Rough figures, taken from calculations and perturbed at random.

The approximate r2SCAN+rVV10 with HSE06 band edges value of the valence-band edge of InN above that of CaPdF6 for hexagonal InN (10-10) on rhombohedral CaPdF6 (01-12) is about 3.44 eV.
In the approximate HSE06 hybrid DFT description of Si_{B}–Si_{B} in h-boron nitride, the metastable (0/1-) CTL below the CBM is 0.62 eV.
Approximate r2SCAN meta-GGA segregation energy E_seg from the GaAs interior for S in place of As at the interface of Al0.25Ga0.75As on GaAs(001) (1.56×10¹⁴ per cm²): -0.14 eV.
When WTeSe/PtSTe bilayer (remark: this method failed a lab check: barrier for holes) is treated with approximate r2SCAN+rVV10 with HSE06 band edges, the valence-band edge of PtSTe above that of WTeSe is about 0.60 eV.
Approximate r2SCAN meta-GGA predicts the lowest obtained energy ΔE_min at 3.16 Å defect spacing and charge 0, measured from the closest-pair configuration for F on O's site next to Li on Be's site in wurtzite BeO (P63mc) to be about 0.52 eV.
Within the approximate r2SCAN meta-GGA approximation, the 3D migration energy barrier E_m for diffusion of Te-site P via Te vacancies in zinc telluride (singly negative) takes the value 2.17 eV.
For the conduction-band edge of Ca3SiO above that of TlSbTe2 of orthorhombic Ca3SiO (100) on rhombohedral TlSbTe2 (10-14), approximate r2SCAN+rVV10 with HSE06 band edges yields 1.29 eV.
Approximate HSE06 (VASP, on a learned potential's structure, coarse mesh) energy of segregation per defect for the Σ = 11 (113) boundary in iridium with phosphorus segregated to the large-volume substitutional site: about -1.31 eV.
For sample 2 of the contact of amorphous Hf0.50Si0.50 on silicon with Si replaced by P at plane 5, site 1 (4 Si neighbours), we find the approximate r2SCAN (VASP, relaxed, force limit: 0.01, k points: 4, spin orbit: False) E_seg relative to the bulk to be about -0.19 eV.
[approximate r2SCAN meta-GGA] The upper-bound estimate of the three-dimensional migration energy barrier for migration of the Co interstitial in tetragonal germanium dioxide (P42/mnm, rutile, triply positive) (remark: At the highest saddle the closed shell isn't the lowest electronic state; If the spin changes on the way, to 4 unpaired electrons, the barrier in r2SCAN in the smaller cell could be as low as 1.75 eV; If the spin changes on the way, to 2 unpaired electrons, the barrier in r2SCAN could be as low as 1.59 eV; If the spin changes on the way, to 2 unpaired electrons, the barrier in HSE06 could be as low as 1.46 eV) is 3.2 eV.
The approximate r2SCAN meta-GGA data give the solute energy within In0.25Ga0.75N referenced to that within GaN for interfacial Fe occupying Ga or In lattice sites in the In0.25Ga0.75N/GaN(0001) heterostructure (2.85×10¹⁴ per cm²) (remark: a nearly equal site gives another shift) as -0.1 eV.
The approximate r2SCAN meta-GGA number for the 3D migration energy barrier E_m of migration of the Sn interstitial in silicon (net charge 0) (remark: In r2SCAN a form with the displaced host atom further from the guest, or the host further rearranged, lies up to 0.1 eV below the lowest compact form) is about 0.6 eV.
[approximate r2SCAN (VASP, unrelaxed, k points: 2)] The E_seg relative to the bulk for B for Si in plane 5 (site 2, with 4 Si as neighbours) at a contact of amorphous Ti0.50Si0.50 on Si, sample 10 is about -0.28 eV.
According to approximate r2SCAN meta-GGA, the conduction-band edge of In0.5Al0.5As above that of InP for the interface between In0.5Al0.5As and the InP(001) substrate equals 0.11 eV.
Using approximate r2SCAN meta-GGA, we find that the unrelaxed interfacial separation energy per unit area for the interface between Pt and a-HfO2 (remark: a learned potential made the glass) is about 1.59 J m-2.
The approximate r2SCAN meta-GGA value of the lowest obtained energy ΔE_min at 4.33 Å defect spacing and charge +2, measured from the closest-pair configuration for Y on Al's site next to a vacancy of O in alpha-Al2O3 (R-3c) is about 0.61 eV.
Our approximate HSE06 + spin-orbit coupling estimate of the change in electron barrier height (ΔΦ_B,n) for Sb for Ge in plane 3 (site 4, with 4 Si as neighbours) at a contact of amorphous Ni0.50(Si,Ge)0.50 on Si0.5Ge0.5, sample 2 is -0.7 eV.
System: the Mo(Ga) alloy at 700 K; functional: approximate r2SCAN meta-GGA; grain boundary segregation free energy: -0.46 eV.
